Estimates for ideal, clean interfaces

With ML-predicted r²SCAN+rVV10, we obtain for TiN (001) on a B-terminated AlB2 (0001) (aluminium diboride type) substrate (remark: this method has passed no lab check, and failed one on pairs that react) a work of separation W_sep of 2.3 J/m2.

With ML-predicted r²SCAN+rVV10, we obtain for the hexagonal Ru7B3 (0001)/cubic CdF2 (111) interface (remark: this method failed a lab check: work of separation) a work of separation W_sep of 1.4 J/m2.